Surrogate-model predictions

With ML-predicted r2SCAN+rVV10, we obtain for TaN (112̄0) [P6̄m2]/PtS (110) [P4₂/mmc] (remark: this method failed a lab check: work of separation) an ideal work of separation (W_sep) of 2.73 J/m².
With ML-predicted r2SCAN+rVV10, we obtain for ScNi₂ (111) [Fd3̄m]/LaOCl (001) [P4/nmm] (remark: this method failed a lab check: work of separation) an ideal work of separation (W_sep) of 0.57 J/m².
With ML-predicted r2SCAN+rVV10, we obtain for PtTe (0001) [R3̄m]/Sr₂PdO₃ (001) [Immm] (remark: this method failed a lab check: work of separation) an ideal work of separation (W_sep) of 0.57 J/m².
Calculations on Ni(111) on Mo2N(101) (anti-anatase structure) with ML-predicted r2SCAN+rVV10 (remark: this method has passed no lab check, and failed one on pairs that react) yield a separation work of 3.68 J/m².
Calculations on R-3m Bi2Se3(0001) on P-421m AgYTe2(001) with ML-predicted r2SCAN+rVV10 yield an ideal work of separation (W_sep) of 0.28 J/m².
With ML-predicted r2SCAN+rVV10, we obtain for Cu (111) [Fm3̄m]/DyCl₃ (010) [Cmcm] (remark: this method failed a lab check: work of separation) an ideal work of separation (W_sep) of 0.58 J/m².
Calculations on Rh (111) [Fm3̄m]/Sr₂NI (0001) [R3̄m] with ML-predicted r2SCAN+rVV10 (remark: this method failed a lab check: work of separation) yield an ideal work of separation (W_sep) of 0.51 J/m².
Calculations on P213 RhSi(100) on Fm-3m NbC(100) with ML-predicted r2SCAN+rVV10 yield an ideal work of separation (W_sep) of 2.77 J/m².
Calculations on Pt (001) in contact with anti-CdI2-structured Ta₂C (011̄1) with ML-predicted r2SCAN+rVV10 (remark: this method has passed no lab check, and failed one on pairs that react) yield a separation work of 5.06 J/m².
With ML-predicted r2SCAN+rVV10, we obtain for Fm-3m DyH2(111) on Fd-3m PrMg2(110) an ideal work of separation (W_sep) of 1.42 J/m².
Calculations on Pnnm PtGe2(110) on P63/m Ti3Se4(10-10) with ML-predicted r2SCAN+rVV10 yield an ideal work of separation (W_sep) of 1.36 J/m².
With ML-predicted r2SCAN+rVV10, we obtain for TiSi₂ (010) [Cmcm]/Sr₃Ti₂O₇ (001) [I4/mmm] (remark: this method failed a lab check: work of separation) an ideal work of separation (W_sep) of 1.24 J/m².